According to ML-r²SCAN, Mg3Ga3N5 in P-1 has a bandgap (r2SCAN, SOC not included) of 1.85 eV.
At the ML-r2SCAN+U level, NiIrO4 in I41md shows a R(550 nm) of 37.2 %.
At the ML-r²SCAN level, ZrSc2VGe in P-3m1 shows a highest spin moment in any atom-centred sphere of 2.13 μB.
According to ML-r²SCAN, SrSc3Al2Rh3 in Cmme has a real part ε1 of the complex permittivity for 633 nm light of -0.6.
According to ML-r2SCAN and r2SCAN+rVV10, BiSbO3 in R3m has an ionic contribution to the dielectric constant of 11.2.
At the ML-r²SCAN level, Ni3Au2Sn2 in R-3m shows a fractional change in magnetic moment per fractional change in volume of 4.94.
At the ML-r²SCAN level, Ca5Al2Ge2N8 in Pbcn shows an ionic contribution to the dielectric constant of 12.0.
At the ML-r²SCAN level, Na3InO3 in P21/c shows a Debye temperature from the first moment of the phonon density of states of 505 K.
At the ML-r2SCAN+U shifted to the HSE06 gap level, Cu2V3O8 in Cmc21 shows an estimated energy difference ΔE (absorption onset minus band gap) of 0.069 eV.
At the ML-r2SCAN with HSE06 band edges level, a titanium atom occupying a niobium lattice site (Ti_Nb) in Cu2Nb2SeS3 in C2 (in the growth that favours it most) (remark: further charges may be stable) shows an energy of formation for net charge +1 with the electron chemical potential at the VBM of 0.69 eV.
According to ML-r²SCAN, Hf(TaO4)F in P4cc has a Debye temperature from the first moment of the phonon density of states of 667 K.
According to ML-r²SCAN, Ir5La in C2/m has an unscreened Drude plasma frequency ħω_p of 3.78 eV.